ZrTeW₂O₁₀ [P2₁3, #198], (110) facet
functional: ML-DFT-r2SCAN
surface energy: 0.6 J/m2

BaCdBe(SO₄)F₄ [I4̄m2, #119]
functional: ML-DFT-r2SCAN
formation energy: -2.7 eV/atom